Approximate values from a learned model for known or invented materials (not first-principles results):

Formula, Symmetry, Case, Functional, Remark, Trap level Et − Ev (0/−1) [eV]
Ca₃HfZr₂N₆ (calcium hafnium zirconium nitride), C2/m, C substituting for N (C_N), ML-DFT-HSE06, further charges may be stable, 0.58
MgBeSn₂P₄ (magnesium beryllium tin phosphide), I4̄, Li substituting for Mg (Li_Mg), ML-r²SCAN with HSE06 band edges, further charges may be stable, 0.06
CuLaTe₂ (copper lanthanum telluride), I4̄2d, Ni substituting for La (Ni_La), ML-r²SCAN+rVV10 with HSE06 band edges, further charges may be stable, 0.14
Cs₅Rb₁₅Sn₄P₁₂ (cesium rubidium tin phosphide), P1̄, Sr substituting for Rb (Sr_Rb), ML-DFT-HSE06, further charges may be stable, 1.47